Surrogate-model predictions for possibly hypothetical materials:

AgIn3Ca4 (space group P4/mmm)
functional: ML-DFT (r2SCAN)
bulk modulus: 38.1 GPa

Al3Cu2Sr (space group P6/mmm)
functional: ML-DFT (r2SCAN)
bulk modulus: 83 GPa

Ta4Nb2CoB2Te4Ru6 (space group Imm2)
functional: ML-DFT (r2SCAN)
bulk modulus: 187 GPa

HfNb2S9 (space group P21/m)
functional: ML-DFT (r2SCAN)
bulk modulus: 35.0 GPa

RhFeIn2Sr2O8 (space group Cmc2_1)
functional: ML-DFT (r2SCAN)
bulk modulus: 124 GPa

Be4Te5Ru2Se3 (space group Cmce)
functional: ML-DFT (r2SCAN)
bulk modulus: 60 GPa

V2Rb6Ge2Te2Se7 (space group P1)
functional: ML-r2SCAN+rVV10
bulk modulus: 16.1 GPa

Co4In3Zn3Y2 (space group P312)
functional: ML-DFT (r2SCAN)
bulk modulus: 88 GPa

Sn7InBa2 (space group P-4m2)
functional: ML-DFT (r2SCAN)
bulk modulus: 39.4 GPa

CuITe2 (space group P-4m2)
functional: ML-r2SCAN+rVV10
bulk modulus: 28.9 GPa

Y4SeS3 (space group P63/mmc)
functional: ML-DFT (r2SCAN)
bulk modulus: 93 GPa

Be3HgF8 (space group Cc)
functional: ML-DFT (r2SCAN)
bulk modulus: 22.6 GPa

Lu2NaRbO4 (space group P6_3/mmc)
functional: ML-DFT (r2SCAN)
bulk modulus: 94 GPa

trichromium dicarbide (Cr3C2) (space group R-3c)
functional: ML-DFT (r2SCAN)
bulk modulus: 221 GPa

LiNaKPS4 (space group I-4)
functional: ML-DFT (r2SCAN)
bulk modulus: 25.8 GPa

Nb4Co9Ni3Pt8 (space group P4mm)
functional: ML-DFT (r2SCAN)
bulk modulus: 226 GPa

LiSc3Cd3Ag2Cl18 (space group P1)
functional: ML-r2SCAN+rVV10
bulk modulus: 22.2 GPa

Ti3CdS6 (space group C2/m)
functional: ML-DFT (r2SCAN)
bulk modulus: 52 GPa

ZnIr2Sr2 (space group Immm)
functional: ML-DFT (PBEsol)
bulk modulus: 85 GPa

Al5Ga3Fe2 (space group C2)
functional: ML-DFT (r2SCAN)
bulk modulus: 105 GPa

VNi12WZn2 (space group I4/mmm)
functional: ML-DFT (r2SCAN)
bulk modulus: 223 GPa

ScNi6Al (space group P3)
functional: ML-DFT (r2SCAN)
bulk modulus: 179 GPa

Hf2Ta15Al3Ge3C11 (space group P-6m2)
functional: ML-DFT (r2SCAN)
bulk modulus: 231 GPa

B3RuRh23 (space group P2_1/m)
functional: ML-DFT (r2SCAN)
bulk modulus: 275 GPa

MgGa2Si2 (space group P-3m1)
functional: ML-DFT (r2SCAN)
bulk modulus: 68 GPa

Ga6Ni6Er (space group Amm2)
functional: ML-DFT (r2SCAN)
bulk modulus: 148 GPa

AlCoTa (space group Pm-3m)
functional: ML-DFT (r2SCAN)
bulk modulus: 188 GPa

Bi2HgAc (space group P4/nmm)
functional: ML-r2SCAN+rVV10
bulk modulus: 50.3 GPa

Cs8Zn2SnSeS3Br8 (space group R-3)
functional: ML-r2SCAN+rVV10
bulk modulus: 15.7 GPa

Ba2Sn8Te16Pb6S3 (space group Pmmn)
functional: ML-r2SCAN+rVV10
bulk modulus: 37.0 GPa

Zn2Ba3O5 (space group P2_1/m)
functional: ML-r2SCAN+D4
bulk modulus: 80 GPa

Bi8Mg9Li3 (space group Cm)
functional: ML-DFT (r2SCAN)
bulk modulus: 32.7 GPa